According to ML-r2SCAN with hybrid band edges, a-Nb2O5 on a Ga2AsSb substrate (remark: a learned potential made the glass; this method failed a lab check) has an electron injection barrier of 0.93 eV.